None of the values below was calculated or measured; each is a machine-learned estimate of what the named method would yield. Some random noise has been added.

With the ML-HSE06 functional, the interstitial-to-cluster binding energy for the defect in silicon made by adding interstitial Al to a vacant site bordered by two Zn in substitutional positions (remark: all defects neutral) works out to 3.3 eV.
As for an interstitial Hf atom in the first coordination shell of the Ca-on-Si substitution in SiGe (F-43m), the pair binding energy (neutral charge states, negative if unbound) with ML-HSE06 comes out at 2.7 eV.
The short answer is that the ML-HSE06 interstitial detachment energy (cost of moving the added interstitial far from the cluster, all species neutral) for a single Au interstitial bound to a monovacancy with one As substituted in its first shell in Ge is 4.66 eV.
At the ML-HSE06 level, the pair binding energy (energy of the isolated neutral defects minus that of the neutral pair) for the nearest-neighbour configuration of Mo on a host lattice site and W substituting for Ge in germanium is 1.50 eV.
At the ML-HSE06 level, the binding energy (drop in energy from two distant neutral defects to one neutral pair) for the nearest-neighbour pair of a single Cd atom replacing Si and a substitutional Re atom in Si is 0.1 eV.
For the defect-defect binding energy of Mo at an interstitial site paired with one Mo atom in an interstitial position at nearest-neighbour distance in silicon (remark: all defects neutral), ML-HSE06 yields about 1.4 eV.
We report the ML-HSE06 interstitial detachment energy (cost of moving the added interstitial far from the cluster, all species neutral) for the complex formed when interstitial C joins the S4V complex in silicon as 0.6 eV.
The value we adopt for the ML-HSE06 neutral-pair binding energy (positive when the pair is more stable than its separate neutral parts) of SiGe (F-43m) with substitutional Nb on the Ge site sitting right next to one As atom in place of a host Si atom is 1.3 eV.
Our ML-HSE06 estimate of the neutral-interstitial binding energy for a single GeV defect in silicon with a single Cl interstitial attached is 4.0 eV.
If you need the association energy (energy released on pairing, with all species neutral) for the Cl_i defect and substitutional Cl on the Ge site on neighbouring sites in Ge, ML-HSE06 gives 2.0 eV.
For interstitial Ru attached to the S2V complex in Ge (Fd-3m) (remark: all defects neutral), the ML-HSE06 incremental interstitial binding energy is about 2.8 eV.
At the ML-HSE06 level, the binding energy (separated minus paired, all defects neutral) for the Bi-on-Ge substitution immediately neighbouring O at a site normally held by Ge in germanium is 1.5 eV.
Based on ML-HSE06, the binding energy (energy released when two neutral defects form a neutral pair) for germanium with Ni occupying one Ge site sitting right next to a substitutional Ag atom is estimated at 0.5 eV.
